Machine-learning estimates, not calculations

Task: estimate the estimated HSE06 result for hafnium-site boron neighboring hafnium-site tantalum (B_{Hf}–Ta_{Hf}) in monoclinic HfO2 in #14 (remark: shallow levels aren't counted).
Answer: (0/-) level relative to the valence band maximum 4.78 eV

Q: What does surrogate HSE06 give for phosphorus-site carbon neighboring gallium-site zirconium (C_{P}–Zr_{Ga}) in GaP?
A: The pair binding energy (C_{P}^- + Zr_{Ga}^0 ⇌ (C_{P}-Zr_{Ga})^-, energy cost of separating the pair) is 0.21 eV.

Q: What does ML-HSE06 give for germanium-site carbon neighboring germanium-site niobium (C_{Ge}–Nb_{Ge}) in alpha-quartz GeO2 in #152?
A: The pair binding energy (neutral defects, energy cost of separating the pair) is 0.69 eV.

Task: estimate the estimated HSE06 result for indium-site gallium neighboring indium-site lanthanum (Ga_{In}–La_{In}) in InP.
Answer: pair binding energy (Ga_{In}^0 + La_{In}^0 ⇌ (Ga_{In}-La_{In})^0, energy cost of separating the pair) 0.09 eV